Learned estimates of DFT results

ML-r²SCAN predicts that RuCr$_2$ (space group Cmcm, orthorhombic) has a plasma frequency ω$_p$ of 3.24 eV.
ML-r²SCAN predicts that LiAgGeO$_2$ (space group P1, triclinic) has a plasma frequency ω$_p$ of 2.19 eV.
ML-r²SCAN predicts that MgCo3B2 (space group P6422) has a plasma frequency ω$_p$ of 1.75 eV.
ML-r²SCAN predicts that LiMn$_2$Zn$_5$Ni (space group Amm2, orthorhombic) has a plasma frequency ω$_p$ of 4.17 eV.
ML-r²SCAN gives Ba$_3$Sn$_2$Sb$_2$ (space group C2/m, monoclinic) a plasma frequency ω$_p$ of 2.09 eV.
ML-r²SCAN gives La$_2$NiGa$_3$ (space group Cm, monoclinic) a plasma frequency ω$_p$ of 2.77 eV.
ML-r²SCAN predicts that Y$_2$MgIr$_4$Sn$_3$ (space group P$\bar{4}$m2, tetragonal) has a plasma frequency ω$_p$ of 3.59 eV.
ML-r²SCAN predicts that Zr3Co21Ge2Ir3 (space group R3m) has a plasma energy ħω_p (r2SCAN) of 2.49 eV.
ML-r²SCAN+rVV10 predicts that Zr$_6$Al$_3$Pd$_2$Se$_2$S$_6$ (space group R$\bar{3}$m, rhombohedral) has a plasma frequency ω$_p$ of 2.36 eV.
ML-r²SCAN gives Pm$_3$Cu$_7$Ge$_{28}$Au$_8$ (space group R$\bar{3}$m, rhombohedral) a plasma frequency ω$_p$ of 2.66 eV.
ML-r²SCAN predicts that Y$_6$TeSe$_3$S$_2$ (space group C2/m, monoclinic) has a plasma frequency ω$_p$ of 3.03 eV.
ML-r²SCAN predicts that O$_3$Cr$_7$Rh$_2$ (space group R$\bar{3}$m, rhombohedral) has a plasma frequency ω$_p$ of 2.22 eV.
ML-r²SCAN predicts that HoTi$_3$Sn (space group P$\bar{3}$, trigonal) has a plasma frequency ω$_p$ of 1.54 eV.
ML-r²SCAN, from the Fermi surface gives Ac$_{12}$AlZn$_4$Sn$_7$ (space group P4/mmm, tetragonal) an average unscreened plasma frequency of 2.21 eV.
ML-r²SCAN gives LaPd$_4$Pt$_2$ (space group Pnma, orthorhombic) a plasma frequency ω$_p$ of 3.13 eV.
ML-r²SCAN+rVV10 predicts that Mn4GaS6 (space group P4/mmm) has a plasma frequency ω$_p$ of 1.82 eV.